Surrogate-model predictions for possibly hypothetical materials

ML-r²SCAN+rVV10 shifted to the HSE06 gap run on ordered W0.75Mo0.25Te1.5S0.5 (space group Pnma) finished: predicted optical absorption onset relative to E_g = 0.705 eV
ML-r²SCAN run on Tm10Ag3Sn6S26 (space group Fd-3m) finished: interconnect figure of merit ρλ = 116 ×10⁻¹⁶ Ω m²
ML-r²SCAN run on Tm-V-Fe-Ir compound Tm3V2Fe4Ir6 (space group Cmmm) finished: interconnect figure of merit ρλ = 20.6 ×10⁻¹⁶ Ω m²
ML-r²SCAN+rVV10 run on RbI2 (space group Pnna) finished: hole effective mass along the c axis = 0.95 m₀
ML-HSE06 run on strontium lutetium oxide (Sr3Lu4O9) (space group P2/m) finished: predicted smallest valence-to-conduction band separation at the same k-point = 4.62 eV
ML-r²SCAN run on Li3AgSn2Ge2Se8 (space group P1) finished: electronic band gap at the r2SCAN level without SOC = 1.47 eV
ML-r²SCAN run on DyIn2O4Br (space group P4/mmm) finished: Pugh's ductility index (B/G) = 2.14
ML-r²SCAN+rVV10 run on Pm-3m TmMg(100) on Fm-3m Ti(111), fit 2 finished: contact potential difference = -1.22 eV
ML-r²SCAN run on thallium indium tungsten oxide (Tl3InWO8) (space group Cmcm) finished: electron effective mass along c = 0.46 m₀
ML-r²SCAN run on Mg3Sc2Ga4CoAg10 (space group R-3m) finished: Young modulus = 73 GPa
ML-r²SCAN run on Pd-Zn-La compound PdZn2La (space group P6_3/mmc) finished: unscreened intraband plasma energy = 4.40 eV
ML-r²SCAN run on Sc12Ta12Ti6Ga9Ge2N9 (space group P4/nmm) finished: density of states at the Fermi energy = 0.419 per eV per atom